Estimates from a network trained on simulations for known or invented materials (not simulated directly)

HgP4Se4Te (Fdd2)
functional: ML-HSE06
estimated band gap: 1.93 eV

CsLaO7V2 (P6_3/mmc)
functional: ML-GW (G0W0@r²SCAN)
estimated band gap: 5.91 eV